Properties predicted by machine learning for materials that may not exist (not calculations)

Ag3AlP2 [Ibam], (0 1 0) face, from the bulk band edges | ML-HSE06 | ionization energy 5.18 eV
tricopper diborate [P-1], (0 0 1) face, from the bulk band edges | ML-r²SCAN | ionization energy 5.89 eV
Mg3As2 [R-3c], (11-20) surface, from the bulk band edges | ML-HSE06 | ionization energy 4.76 eV
Ba2CaSb2 [P2_1/c], (0 1 0) face, from the bulk band edges | ML-HSE06 | ionization energy 3.44 eV